These calculated values have been blurred a little, so none is exact

alpha-quartz SiO2 (P3221), nearest-neighbour configuration of Zr substituting for Si and the N-on-O substitution
functional: approximate HSE06
binding energy with the Fermi level at mid-gap: -0.3 eV

β-Ga2O3, first-neighbour pair formed by In on the Ga sublattice and an extra O atom between lattice sites
functional: approximate HSE06
pair binding energy (In_Ga(0) + O_i(-2) → In_Ga–O_i(-2)): 0.28 eV

α-Al2O3, interstitial Cu beside Zn on the Al site
functional: approximate HSE06
remark: Zn_Al–Cu_i can rearrange into a lower defect
binding energy (positive if they attract) (Zn_Al(-1) + Cu_i(+1) → Zn_Al–Cu_i(0)): 0.84 eV

Hf0.5Zr0.5O2 in hafnia's polar orthorhombic form, with Hf and Zr in alternate (001) planes, Al_Hf-Ta_Hf pair
functional: approximate HSE06
pair binding energy at total charge -1: 0.01 eV

crystalline InGaZnO4, with Ga and Zn ordered in rows, complex of a single Si atom replacing Ga and substitutional N on the O site at nearest-neighbour separation
functional: approximate HSE06
binding energy (positive if they attract) (Fermi level at mid-gap): 0.12 eV

monoclinic HfO2 (P21/c), first-neighbour pair formed by the Zr_Hf substitutional defect and a single H interstitial
functional: approximate HSE06
ε(+1/-1) referenced to the valence band edge: 3.8 eV

InP (F-43m), boron hopping via vacancies, zinc-blende, on In's site, paired with a vacancy of In, charge -3
functional: approximate r2SCAN
long-range migration barrier (in all three dimensions): 3.31 eV

monoclinic ZrO2, N_O-V_O pair
functional: approximate HSE06
binding energy of the pair in charge state +4: -0.6 eV

hexagonal GaN, nearest-neighbor pair of Mg replacing a Ga atom and substitutional Ca on the Ga sublattice
functional: approximate HSE06
remark: the host may rearrange around Ca_Ga–Mg_Ga(+1)
complex binding energy for total charge +1: 0.89 eV

zinc-blende ZnTe, nearest-neighbor pair of chlorine substituting for tellurium and chlorine on the tellurium site
functional: approximate HSE06
remark: the host may rearrange around Cl_Te–Cl_Te(0)
transition level above valence band (+2/0): 1.07 eV

BN (P63/mmc), Al interstitial [+3], hexagonal
functional: approximate HSE06
hopping barrier for long-range diffusion (within the (0 0 1) plane): 0.69 eV

wurtzite AlN (P63mc), one Mg atom in place of a host Al atom paired with the Zr-on-Al substitution at nearest-neighbour distance
functional: approximate HSE06
binding energy, neutral complex from neutral partners: 4.66 eV

4H-SiC, one Ti atom in place of a host Si atom next to an extra O atom between lattice sites
functional: approximate HSE06
pair binding energy for a Fermi level at the valence band's top: 0.54 eV

Si (Fd-3m), vacancy-assisted Al on Si sites (with V_Si), q = 0, diamond-cubic, unpaired electrons: 1
functional: approximate r2SCAN
migration barrier (in all three dimensions): 1.88 eV

MgO (Fm-3m), F-on-O substitution and a single O vacancy side by side
functional: approximate HSE06
energy lowering upon pairing, F_O(+1) + v_O(0) → F_O–v_O(+1): 0.64 eV

orthorhombic Si2N2O, B_Si-N_O complex
functional: approximate HSE06
thermodynamic 0/-1 level above the valence band: 1.81 eV

GeO2 (P42/mnm), C_i in the +4 charge state, rutile
functional: approximate r2SCAN
rate-limiting migration barrier (along [0 0 1]): 1.73 eV

litharge-type SnO, nearest-neighbour pair of a vacancy on the Sn sublattice and the N-on-O substitution
functional: approximate HSE06
binding energy associated with N_O(-1) + v_Sn(-2) → N_O–v_Sn(-3): -1.11 eV